Estimated by a model fitted to DFT

Crystal & System & Method & Remark & (6+/5+) thermodynamic transition level above the valence band edge [eV] \\
\hline
ferroelectric orthorhombic HfO2 & vanadium at an interstitial site next to a carbon dopant on an oxygen site & ML-HSE06 hybrid DFT & shallow levels aren't counted & 2.21 \\